Machine-learning estimates

compound  space group  functional  elastic stiffness C66 [GPa]
Mn$_2$ZrO$_4$  Pbam  ML-r2SCAN+U  68.0
Sc$_6$Co$_2$SbTe$_6$  C2/m  ML-r2SCAN  35.9
VBi$_2$  P$\bar{1}$  ML-r2SCAN+rVV10  23.7
Nb$_6$Cr$_5$Cu  Immm  ML-r2SCAN  41.2
ScSi$_3$C$_3$  C2/m  ML-r2SCAN  129.2
WCoN$_3$  C2/m  ML-r2SCAN  51.7
Co$_2$Fe$_3$Sb(AsO$_4$)$_6$  P1  ML-r2SCAN+U  48.7
CaMgPdIn  Amm2  ML-r2SCAN  42.7
TiTcB$_3$  Cmcm  ML-r2SCAN  243.4
Hf$_2$AuAl  Amm2  ML-r2SCAN  103.6
Ba$_2$Yb$_4$N$_3$O$_2$  I4/mmm  ML-r2SCAN+rVV10  65.3
CrTe$_4$Ru$_2$  P$\bar{4}$  ML-r2SCAN+rVV10  35.5
Sr2YTaO6  P4/mmm  ML-r2SCAN  57.8
PrCr$_4$Ir$_8$  I4/mmm  ML-r2SCAN  107.6
MgScP$_{12}$Pd$_{10}$  Pmmn  ML-r2SCAN  46.3
Mg2Sn3O8  C2/m  ML-r2SCAN  26.9
Sr$_2$PtAuN  P4/mmm  ML-r2SCAN  21.6
Ti$_2$VCr$_{15}$Co$_6$  C2  ML-r2SCAN  92.4
Mg3Zr2TaSe6  C2/m  ML-r2SCAN  44.0
GaNi$_2$Rh  Ama2  ML-r2SCAN  89.6
Rb2La2US6  C2/m, No. 12  ML-r2SCAN+rVV10  23.2
Dy2FeGe2  C2/m  ML-r2SCAN  68.0
NbZrB  Cmcm  ML-r2SCAN  95.7
Mn$_3$Mo$_5$Al$_8$  C2/m  ML-r2SCAN  115.9
Mg$_6$Ta$_{16}$In$_3$Cu$_2$Pd$_3$  P2$_1$/m  ML-r2SCAN  54.8
La5Au2  C2/c  ML-r2SCAN  12.6
SrLa$_2$Sn$_9$  Cmme  ML-r2SCAN  29.2
Sr$_2$PtAs$_3$  Fmmm  ML-r2SCAN+rVV10  20.5
BaIn$_2$GeSeTe$_3$  P1  ML-r2SCAN+rVV10  14.2
Be$_5$TaRu$_6$  Immm  ML-r2SCAN  113.7
As$_3$Ta$_2$Ru$_2$  C2/m  ML-r2SCAN  94.0
ScTi$_3$AlGa$_3$Co$_4$  Pnma  ML-r2SCAN  74.3